Machine-learning estimates for real and hypothetical materials (not calculations):

Formula & Space group & Theory & Intensity reflection coefficient at 650 nm [%] \\
\hline
Y5Mn3Tl5Sn2 & P-62m & ML-r²SCAN & 54 \\
Nb1 Ni1 Rh2 & P4/mmm, No. 123 & ML-r²SCAN & 65 \\
Mg2Al3Cu2Ag3 & Pmma & ML-r²SCAN & 66 \\
Ca1 Po1 Se5 Te5 Y4 & P2₁, No. 4 & ML-r2SCAN+rVV10 & 35 \\
Mg5CrRu4 & P4/mmm & ML-r²SCAN & 59 \\
Y2Cu3InAl4 & P-4m2 & ML-r²SCAN & 49 \\
Al1 Sr2 Zn3 & R3m, No. 160 & ML-r²SCAN & 69 \\
SrAgAu & Cm & ML-r²SCAN & 54 \\
As2 Zn1 Zr6 & P2, No. 3 & ML-r²SCAN & 54 \\
Au2 Fe3 Hf1 Pd4 Ru2 & C222, No. 21 & ML-r²SCAN & 61 \\
In5Ga5Sn2Sb3As5 & P3m1 & ML-r²SCAN & 42 \\
Y6Ni2AsS3 & C2/m & ML-r²SCAN & 34 \\
As2 Fe1 Ga1 Sr1 & I-4m2, No. 119 & ML-r²SCAN & 40 \\
Bi1 Ni1 Te1 & R-3m, No. 166 & ML-r2SCAN+rVV10 & 55 \\
Al2 Pt1 & I4/mmm, No. 139 & ML-r²SCAN & 79 \\
Pt1 Zn2 Zr1 & P4₂/nmc, No. 137 & ML-r²SCAN & 55 \\